Surrogate-model predictions

ML-r2SCAN+rVV10 run on NdGa2(0001) (P6/mmm)/TiRu(111) (Pm-3m) interface finished: work of separation = 4.2 J/m²
ML-r2SCAN+rVV10 run on MnPt(001) (P4/mmm)/HfN(100) (Fm-3m) interface finished: work of separation = 2.7 J/m²
ML-r2SCAN+rVV10 run on Hf5Ge3(10-10) (P6_3/mcm)/ZrMo2(110) (Fd-3m) interface finished: work of separation = 5.6 J/m²
ML-r2SCAN+rVV10 run on TiSe2(0001) (P-3m1)/ErSb(100) (Fm-3m) interface finished: work of separation = 0.7 J/m²
ML-r2SCAN+rVV10 run on Ir2Si(100) (Pnma)/YMg(110) (Pm-3m) interface finished: work of separation = 4.3 J/m²
ML-r2SCAN+rVV10 run on P63/mcm Nb5N6(0001) on R-3 BiI3(0001) (remark: this method failed a lab check: work of separation) finished: work of separation = 1.4 J/m²
ML-r2SCAN+rVV10 run on LaTaO4(100) (P2_1/c)/SnO2(100) (P4_2/mnm) interface finished: work of separation = 0.9 J/m²
ML-r2SCAN+rVV10 run on KCl(100) (Fm-3m)/KN3(001) (I4/mcm) interface finished: work of separation = 0.3 J/m²
ML-r2SCAN+rVV10 run on V3Ge(100) (Pm-3n)/CaS(100) (Fm-3m) interface (remark: this method failed a lab check: work of separation) finished: work of separation = 1.2 J/m²
ML-r2SCAN+rVV10 run on MgAl2O4(111) (Fd-3m)/CaGe2O5(100) (P-1) interface finished: work of separation = 2 J/m²
ML-r2SCAN+rVV10 run on CuPd(110)/LaAlO3(11−20) (remark: this method failed a lab check: a work of adhesion's change between two substrates) finished: work of separation = 1.4 J/m²
ML-r2SCAN+rVV10 run on Ag(111) (Fm-3m)/BaCl2(001) (Pnma) interface (remark: this method failed a lab check: work of separation) finished: work of separation = 0.5 J/m²